ML-r2SCAN+rVV10 predicts that Y<sub>16</sub>Ag<sub>3</sub>Sb<sub>4</sub>Se<sub>9</sub> (No. 139) has an estimated band gap of 0.00 eV.

ML-DFT-r2SCAN gives Sr<sub>6</sub>CaYPt<sub>16</sub> (No. 8) a shear modulus of 51 GPa.

ML-r2SCAN with HSE06's shift predicts that amorphous Ge<sub>0.14</sub>Sb<sub>0.07</sub>Se<sub>0.79</sub> (remark: a learned potential made the glass; this method failed a lab check) has an estimated Tauc gap of 1.58 eV.

ML-r2SCAN with HSE06's shift predicts that amorphous Mg<sub>0.73</sub>B<sub>0.15</sub>Ta<sub>0.12</sub>O<sub>1.25</sub> (remark: a learned potential made the glass; this method failed a lab check) has an estimated Tauc gap of 5.17 eV.